Estimates, from a fitted model

Columns: ML-estimated incompressibility [GPa]; ML-estimated average volume per atom [Å³ per atom]; ML-estimated temperature of fusion [K]; ML-estimated linear thermal expansion coefficient [10⁻⁶/K]
LiNi = 79 11.74 990 20.6
LaVSe4 = 49.1 25.4 1300 12.4
SrEr2S4 = 70 23.9 2000 11.5
Fe(IO3)2 [P2_1] = 39.5 14.68 810 17.3
ScAgF4 = 80 13.01 1000 16.2
Sc3Cr2Fe2Ag3F24 = 62 13.77 1000 10.2
LuAg3F6 = 63 14.86 940 19.1
Ga0.5Fe0.5Sb = 70 21.8 970 12.5
Cs2Ge8O17 = 85 14.24 1500 7.2
TlAs = 49.3 28.5 710 7.9
Ba(PF6)F = 40.1 13.82 700 22.8
Chevrel-type NaS8Mo6 = 72 18.36 1600 15.4
Na2Nd8Ni3O16 = 131 13.21 2000 12.7
LuRu4Sb12 = 103 23.1 1400 10.3
Co1.25Sn0.99Ge0.01 = 140 15.58 1300 12.7
NaZn4P3 [P4/mmm] = 52 18.90 1200 19.6
FeSb = 84 17.70 1300 15.3
Cr7S10 = 75 16.42 1500 11.3
VNO = 119 11.26 1400 8.5
VNi5BrO10 = 128 11.09 1500 12.4
CrSe0.04S0.96 [Fm-3m] = 87 15.27 1700 12.6
SmOs4Ga12 = 129 16.89 1500 10.6
NbAs0.92P0.08 = 177 17.29 2200 8.0
BaFeAsO0.9F0.1 = 65 20.2 1600 14.0